Within ML-r²SCAN+rVV10, Pt12Ga4In15Hf5Rb4 in Pmm2, no. 25 is found to have an interband ε2 (1.25 eV) of 20.2.

Within ML-DFT (r2SCAN), ScZr2NiTe2Al3 in Amm2 is found to have an interband ε2 (1.25 eV) of 26.1.

Within ML-DFT (r2SCAN), Ga3BiMo2Sc3 in I-4m2, no. 119 is found to have an interband ε2 (1.25 eV) of 25.2.

CuRh2Ca2 in P4/mbm, no. 127 was studied in ML-DFT (r2SCAN), where its interband ε2 (1.25 eV) equals 23.1.

Within ML-DFT (r2SCAN), Nb7AlB7Mo in C2/c, no. 15 is found to have an interband ε2 (1.25 eV) of 31.2.

Within ML-DFT (r2SCAN), FeIn5 in R-3c is found to have an interband ε2 (1.25 eV) of 48.9.

Within ML-DFT (r2SCAN), Bi3Cd2ZnZr3 in P4/nmm, no. 129 is found to have an interband ε2 (1.25 eV) of 26.4.

Sc18Ga3Ag6Se19 in C2/m was studied in ML-DFT (r2SCAN), where its interband ε2 (1.25 eV) equals 12.6.

YNi2Zr2 in P4/mbm, no. 127 was studied in ML-DFT (r2SCAN), where its interband ε2 (1.25 eV) equals 34.0.

YZr3N in Cmcm, no. 63 was studied in ML-DFT (r2SCAN), where its interband ε2 (1.25 eV) equals 26.8.

Am2YLaSe6 in Amm2, no. 38 was studied in ML-DFT (r2SCAN), where its interband ε2 (1.25 eV) equals 2.37.

Within ML-DFT (r2SCAN), CaSi4Zn2 in Cmmm is found to have an interband ε2 (1.25 eV) of 17.7.

Within ML-DFT (r2SCAN), HfCuB in P-62m is found to have an interband ε2 (1.25 eV) of 24.6.

Zn4PdNi3 in P-4, no. 81 was studied in ML-DFT (r2SCAN), where its interband ε2 (1.25 eV) equals 22.1.

Nb2MoY4 in P-1, no. 2 was studied in ML-DFT (r2SCAN), where its interband ε2 (1.25 eV) equals 31.4.

Within ML-DFT (r2SCAN), GdUNbReC in Pnma is found to have an interband ε2 (1.25 eV) of 34.5.